According to ML-r²SCAN, quasi-harmonic to first order, intermetallic Sc7Cu10 (No. 64) has a mean linear thermal expansion at 300 K by r2SCAN of 13 10⁻⁶/K.
At the ML-r²SCAN, quasi-harmonic to first order level, Ba2SiO4 (Pnma) shows a mean linear thermal expansion at 300 K by r2SCAN of 15 10⁻⁶/K.
According to ML-r²SCAN, quasi-harmonic to first order, AlNi2P2 (aluminum nickel phosphide) (No. 129) has a mean linear thermal expansion at 300 K by r2SCAN of 12 10⁻⁶/K.
According to ML-r²SCAN, quasi-harmonic to first order, Al5Zn10Sb2As3Se10 (Pna21) has a mean linear thermal expansion at 300 K by r2SCAN of 7 10⁻⁶/K.
According to ML-r²SCAN+rVV10, Lu3Y5Se3S9 (No. 9) has a mean linear thermal expansion at 300 K of 9 ppm/K.
At the ML-DFT-r2SCAN level, intermetallic Mg8Pt4Be (No. 227) shows a mean linear thermal expansion at 300 K of 12 ppm/K.
According to ML-r²SCAN, quasi-harmonic to first order, TiV2Co2C4 (titanium vanadium cobalt carbide) (No. 148) has a mean linear thermal expansion at 300 K by r2SCAN of 7 10⁻⁶/K.
According to ML-r²SCAN, quasi-harmonic to first order, RbSrSb (F-43m) has a mean linear thermal expansion at 300 K by r2SCAN of 17 10⁻⁶/K.
According to ML-DFT-r2SCAN, Ba3SrOs4O12 (barium strontium osmium oxide) (No. 6) has a mean linear thermal expansion at 300 K of 8 ppm/K.
At the ML-r²SCAN, quasi-harmonic to first order level, EuOs4Sb12 (I4mm) shows a mean linear thermal expansion at 300 K by r2SCAN of 8 10⁻⁶/K.
According to ML-r²SCAN, quasi-harmonic to first order, W4SiC2 (No. 63) has a mean linear thermal expansion at 300 K by r2SCAN of 6 10⁻⁶/K.
According to ML-DFT-r2SCAN, intermetallic Ba24AgPd4Rh3 (No. 163) has a mean linear thermal expansion at 300 K of 17 ppm/K.
At the ML-r²SCAN, quasi-harmonic to first order level, Rb3OI (Pm-3m) shows a mean linear thermal expansion at 300 K by r2SCAN of 30 10⁻⁶/K.
According to ML-r²SCAN, quasi-harmonic to first order, CaSrAs2P2O12 (No. 149) has a mean linear thermal expansion at 300 K by r2SCAN of 5 10⁻⁶/K.
At the ML-r²SCAN, quasi-harmonic to first order level, Ca8InCu3Ag8 (I4mm) shows a mean linear thermal expansion at 300 K by r2SCAN of 20 10⁻⁶/K.
At the ML-DFT-r2SCAN level, thorium(IV) oxide (No. 61) shows a mean linear thermal expansion at 300 K of 7 ppm/K.
According to ML-DFT-r2SCAN, MnPd6Au5 (C2/m) has a mean linear thermal expansion at 300 K of 14 ppm/K.
At the ML-r²SCAN, quasi-harmonic to first order level, Ti7Sn4As2Pd15 (No. 11) shows a mean linear thermal expansion at 300 K by r2SCAN of 12 10⁻⁶/K.
According to ML-DFT-r2SCAN, intermetallic PtPd2 (No. 58) has a mean linear thermal expansion at 300 K of 11 ppm/K.
At the ML-DFT-r2SCAN level, Zr3AlGe2 (zirconium aluminum germanide) (No. 194) shows a mean linear thermal expansion at 300 K of 9 ppm/K.
At the ML-r²SCAN, quasi-harmonic to first order level, Zr4Fe21Ir6Au3 (P-31m) shows a mean linear thermal expansion at 300 K by r2SCAN of 9 10⁻⁶/K.
According to ML-DFT-r2SCAN, intermetallic Cr7Ir (No. 229) has a mean linear thermal expansion at 300 K of 11 ppm/K.
According to ML-r²SCAN, quasi-harmonic to first order, W3TcSi8 (tungsten technetium silicide) (No. 123) has a mean linear thermal expansion at 300 K by r2SCAN of 7 10⁻⁶/K.
At the ML-r²SCAN, quasi-harmonic to first order level, intermetallic Ti2Ta3W (No. 2) shows a mean linear thermal expansion at 300 K by r2SCAN of 6 10⁻⁶/K.